compound & symmetry & case & theory & remark & result \\
\hline
amorphous Al57Ti39Pb4 oxide & - & - & ML-r2SCAN & a learned potential made the glass & energy of formation -3.00 eV/atom \\
Zr4CoAgGe2 & Pm & - & ML-r2SCAN & - & formation energy from the elements -0.52 eV/atom \\
YAl$_3$N$_4$ & Cm, No. 8 & substitutional samarium on the yttrium site (SmY) & ML-r2SCAN with HSE06 band edges & further charges may be stable; 4f levels left out & E(+1/0) - E$_{VBM}$ 0.61 eV \\
Zn3B7F11 & P-3m1 & - & ML-HSE06 & - & electronic contribution to the dielectric constant 2.80 \\
CsLaMnSe3 & Pnma & (011) surface, from the bulk band edges & ML-r2SCAN+rVV10 & - & E$_{vac}$ − E$_{VBM}$ 4.39 eV \\
InP/Hg$_{0.375}$Cd$_{0.375}$Mg$_{0.25}$S$_{0.625}$Se$_{0.375}$ heterojunction, (001) orientation, at the in-plane lattice constant of InP & - & - & ML-HSE06 + spin-orbit coupling & this method failed a lab check & barrier height for holes going from InP to Hg$_{0.375}$Cd$_{0.375}$Mg$_{0.25}$S$_{0.625}$Se$_{0.375}$ 0.50 eV \\
Fm-3m Pt(100) on Pbam PbZrO3(001) & - & - & ML-r2SCAN+rVV10 with HSE06 band edges & this method failed a lab check & Schottky barrier Φ$_n$ 1.78 eV \\
FeBiSe$_3$N$_2$ & P2$_1$/c, No. 14 & (010) facet & ML-r2SCAN & - & E$_{vac}$ − E$_{VBM}$ 5.36 eV \\
ZnO (10$\bar{1}$0) [P6$_3$mc] with a SrPd$_5$ (10$\bar{1}$0) [P6/mmm] overlayer & - & - & ML-r2SCAN+rVV10 with HSE06 band edges & this method failed a lab check & Schottky barrier Φ$_n$ 0.17 eV \\
CuAu$_3$Te$_4$ & C2/m, No. 12 & neutral missing copper atom (VCu), Cu-rich & ML-r2SCAN+rVV10 & - & defect formation enthalpy ΔH$_f$ 0.51 eV \\
LaAgTi2O6 & R32 & (10-10) surface & ML-r2SCAN+rVV10 & - & E$_{vac}$ − E$_{VBM}$ 6.02 eV \\
NiMg2N2 & R-3m & (10-17) surface & ML-r2SCAN & - & E$_{vac}$ − E$_{VBM}$ 3.72 eV \\
Ti$_2$PoO$_6$ & C2/c, No. 15 & at 300 K & ML-r2SCAN & - & monoisotopic lattice thermal conductivity 3.03 W/m-K \\
non-crystalline Si$_{0.34}$Ta$_{0.29}$Al$_{0.26}$Ti$_{0.11}$O$_{2.02}$ & - & - & an ML model of a learned potential & - & volumetric mass density 3.94 g/cm³ \\
TaCr$_2$/Si (111), with Ga segregation & - & - & ML-r2SCAN with HSE06 band edges & this method failed a lab check & Schottky barrier Φ$_n$ 0.54 eV \\
AlAs/ZnMgSe (Zn fraction 0.5) heterojunction, (001) orientation, at the in-plane lattice constant of In$_{0.5625}$Al$_{0.4375}$As & - & - & ML-HSE06 + spin-orbit coupling & this method failed a lab check & barrier height for electrons going from AlAs to Zn$_{0.5}$Mg$_{0.5}$Se 0.02 eV \\
Ba$_4$Ag$_2$O & I4/mmm, No. 139 & - & ML-r2SCAN & - & K$_0$ 26.6 GPa \\
Zn$_3$FeB$_6$O$_{13}$ & Cm, No. 8 & (021) facet & ML-r2SCAN+U & - & surface energy γ 0.99 J m⁻² \\
C$_{14}$H$_{14}$N$_2$O & P$\bar{1}$, No. 2 & - & ML-r2SCAN+rVV10 & - & formation energy from the elements -0.08 eV/atom \\
Sr$_2$In$_3$Ag$_3$Te$_3$S$_5$ & C2/c, No. 15 & silver antisite on the indium site (AgIn) & ML-HSE06 & further charges may be stable & E(0/-1) - E$_{VBM}$ 0.18 eV \\
SrAu$_2$GeS$_4$ & I222, No. 23 & - & ML-r2SCAN+rVV10 & - & K$_0$ 37.0 GPa \\
film of amorphous SiMgO$_3$ on GaAs & - & - & ML-r2SCAN with hybrid band edges & a learned potential made the glass; this method failed a lab check & barrier height for electrons going from GaAs to SiMgO$_3$ 2.86 eV \\
Pb2PoBr6 & P21/c & (001) surface & ML-r2SCAN+rVV10 & - & surface energy γ 0.21 J m⁻² \\
orthorhombic AgAlO$_2$ & - & substitutional carbon on the oxygen site (CO) & ML-DD-RSH-CAM & further charges may be stable & E(+1/0) - E$_{VBM}$ 1.92 eV \\